Estimates, from a fitted model

Columns: ML-estimated band gap energy [eV]; ML-estimated thermal conductivity [W/m·K]; ML-estimated enthalpy of formation [eV/atom]; ML-estimated Debye temperature [K]
Sc3S2O2: 2.43 8 -3.0 510
In3SmS6: 1.11 1.0 -1.1 270
Nb2Tl2.4In0.6CuSe12: 0.89 0.69 -0.50 170
NaSb3Mo2O12 (R-3c): 3.02 1.8 -1.8 320
KScS2O6: 5.55 2.3 -2.2 350
Fe0.01Co0.99SbSe4: 0.82 1.9 -0.29 220
K2CuAl3Se6: 2.58 0.8 -1.2 220
Ba3Dy1.4Y0.6P4S16: 3.30 0.9 -1.4 250